Ho$_2$BiH$_9$O$_9$ (P6$_3$/m) / ML-r2SCAN (remark: 4f levels left out) / predicted band gap 3.90 eV
ScTcGe (P-62m) / ML-r2SCAN / predicted band gap 0.00 eV
BaSr$_4$As$_5$ (Immm) / ML-r2SCAN+rVV10 / predicted band gap 0.00 eV
C4H14O6P2Ge (P21/c) / ML-r2SCAN+rVV10 / predicted band gap 6.11 eV
Ti$_3$Mn$_6$NbV$_2$Zn$_3$N (Amm2) / ML-r2SCAN / predicted band gap 0.00 eV
K$_2$Sb$_2$O$_5$ (Imma) / ML-r2SCAN / predicted band gap 0.85 eV
CsLuCdS$_3$ (Cmcm) / ML-r2SCAN / predicted band gap 3.10 eV
Rh3AuPt12 (P4/mmm) / ML-r2SCAN / predicted band gap 0.00 eV
Co$_3$Ge$_2$ (P6$_3$/mmc) / ML-r2SCAN / predicted band gap 0.00 eV
C7H12Cl3CuNO (P-1) / ML-r2SCAN+rVV10 / predicted band gap 1.33 eV
YAg$_3$ (Pmmn) / ML-r2SCAN / predicted band gap 0.00 eV
YMgAgIn (P21/m) / ML-r2SCAN / predicted band gap 0.00 eV
RbAlP$_2$O$_7$ (P2$_1$/c) / ML-r2SCAN / predicted band gap 6.17 eV
Y$_4$ZrSi$_3$ (P-31m) / ML-PBEsol / predicted band gap 0.00 eV
InP3N6 (R3) / ML-r2SCAN / predicted band gap 3.40 eV
Ca$_3$La$_3$Y$_2$Se$_8$ (P1) / ML-r2SCAN+rVV10 / predicted band gap 0.00 eV